Surrogate-model predictions

a triclinic Te3SeO8(001)/monoclinic MgV2O6(001) junction was studied in ML-predicted r2SCAN+rVV10, where its separation work equals 0.58 J m⁻².
Within ML-predicted r2SCAN+rVV10, Pnma ZrPtGe(100) on Fd-3m C(110) (remark: this method failed a lab check: work of separation) is found to have a separation work of 4.67 J m⁻².
Within ML-predicted r2SCAN+rVV10, a hexagonal GaS(0001)/orthorhombic SrY2O4(100) junction is found to have a separation work of 0.38 J m⁻².
Within ML-predicted r2SCAN+rVV10, a tetragonal Li2CN2(100)/cubic BN(110) junction is found to have a separation work of 0.86 J m⁻².
a rhombohedral PtCoO2(01-12)/orthorhombic Pd3Te2(110) junction was studied in ML-predicted r2SCAN+rVV10, where its separation work equals 1.49 J m⁻².
Fm-3m TaC(100) on P213 CoSi(111) was studied in ML-predicted r2SCAN+rVV10, where its separation work equals 3.44 J m⁻².
a tetragonal TaAs(103)/hexagonal FeSn(20-21) junction was studied in ML-predicted r2SCAN+rVV10, where its separation work equals 1.75 J m⁻².
Within ML-predicted r2SCAN+rVV10, Pnnm NiSb2(010) on R-3m Ti5Al2C3(0001) is found to have a separation work of 2.96 J m⁻².
a cubic TbTe(100)/tetragonal K2PdCl4(001) junction was studied in ML-predicted r2SCAN+rVV10 (remark: this method failed a lab check: work of separation), where its separation work equals 0.78 J m⁻².
Within ML-predicted r2SCAN+rVV10, an orthorhombic NiB(010)/cubic ZrMo2(100) junction is found to have a separation work of 4.04 J m⁻².
a tetragonal Cu2S(100)/cubic LiZnP(110) junction was studied in ML-predicted r2SCAN+rVV10, where its separation work equals 0.83 J m⁻².
a tetragonal NbAs(103)/hexagonal YSi2(11-20) junction was studied in ML-predicted r2SCAN+rVV10, where its separation work equals 1.61 J m⁻².